| compound | symmetry | case | theory | % of heat-carrying phonon scattering from 4ph processes |
|---|---|---|---|---|
| orthorhombic Co$_2$CdSiSe$_4$ | Pmn2$_1$ | at T = 300 K | ML-r2SCAN meta-GGA | 11 |
| GaS2 | P-1 | at 300 K | ML-r2SCAN+rVV10 | 14 |
| trigonal CdNiO$_2$ | P$\bar{3}$m1 | at T = 300 K | ML-r2SCAN meta-GGA | 8 |
| orthorhombic Ba$_2$YGaS$_5$ | Cmc2$_1$ | at T = 300 K | ML-r2SCAN+rVV10 | 7 |